Learned estimates of DFT results for real and hypothetical materials

ML-r²SCAN+rVV10 with HSE06 band edges run on Fm-3m Pd(100)/P-3m1 La2O3(0001) (remark: this method failed a lab check) finished: electron barrier = 2.9 eV
ML-DFT (r2SCAN) run on In (space group P4_132), W in dilute solid solution finished: heat of solution from its element = 3.0 eV
ML-r²SCANh run on UAl2In2O9 (uranium aluminum indium oxide) (space group Ccc2), neutral V_{O}, O-rich finished: formation energy = 3.7 eV
ML-r²SCAN+rVV10 run on InAl2BiSb2 (indium aluminum bismuth antimonide) (space group P-4m2) finished: bulk modulus = 50 GPa
ML-DFT (r2SCAN) run on SrScS2F (space group P4/nmm) finished: predicted band gap = 0.6 eV
ML-r²SCAN+rVV10 with HSE06 band edges run on ScSbTe3 (space group Pnma), C_{Sb}, in the growth that favours it most (remark: further charges may be stable) finished: formation energy with Fermi level in mid gap = 2.5 eV
ML-r²SCAN+rVV10 with HSE06 band edges run on P-3m1 Er2O2Se(01-11)/R-3m CuRhO2(10-14) interface (remark: 4f levels left out) finished: valence offset (film less substrate) = 0.3 eV
ML-r²SCAN+rVV10 run on Ca2MnCl6 (calcium manganese chloride) (space group R-3m), (0001)-oriented surface finished: ionization potential = 7.4 eV
ML-DFT (r2SCAN) run on VRh2Ir8 intermetallic (space group C2/m), (110)-oriented surface finished: work function = 4.9 eV
ML-DFT (r2SCAN) run on MgNb6Ge2N6 (space group P3m1) finished: shear modulus = 118 GPa
ML-r²SCAN+rVV10 run on a-As47Sn31Ge22 (remark: a learned potential made the glass) finished: formation energy = 0.0 eV/atom
an ML model of a learned potential run on amorphous Si52Al39Sr9 oxide finished: density = 2.6 g/cm³
ML-DFT (r2SCAN) run on KPHSe3 (space group C2/m), (100)-oriented surface finished: surface energy = 0.1 J/m2
ML-DFT (r2SCAN) run on TaLa11Si6 (tantalum lanthanum silicide) (space group Fmm2) finished: bulk modulus = 52 GPa
ML-r²SCAN+rVV10 with HSE06 band edges run on R-3c Ga2O3(01-12)/P6_3/mmc Na3Sb(0001) interface finished: valence offset (film less substrate) = -3.4 eV
ML-r²SCAN+rVV10 run on TlICl4 (space group Fddd) finished: electron effective mass = 1.0 m_e
ML-r²SCAN+rVV10 with HSE06 band edges run on R-3m RbPrSe2(0001)/I-42d AgGaSe2(110) interface (remark: 4f levels left out) finished: valence offset (film less substrate) = 1.4 eV
ML-r²SCAN+rVV10 run on R-3m B6As(10-11) on P42/mnm MgF2(110) (remark: this method failed a lab check) finished: work of separation = 0.6 J/m²
ML-r²SCAN+rVV10 run on CuZn2AlS4 (copper zinc aluminum sulfide) (space group Pmn2_1) finished: hole mass = 1.5 m_e
ML-r²SCAN+rVV10 run on ordered MgSe0.6S0.4 (space group P6_3/mmc) finished: shear modulus = 46 GPa
ML-DFT (r2SCAN) run on Ca2MgZrS5 (calcium magnesium zirconium sulfide) (space group Cmc2_1) finished: electronic permittivity = 6.0
ML-hybrid DFT (HSE06) run on BiThNSe2 (space group P4/nmm) finished: formation energy = -1.2 eV/atom
ML-DFT (r2SCAN) run on NiTi electrode on a-HfO2 (remark: a learned potential made the glass) finished: unrelaxed work of separation = 3.4 J/m²
ML-DFT (r2SCAN) run on MgCN2 (space group I-42d), neutral V_{N}, N-rich finished: formation energy = 3.8 eV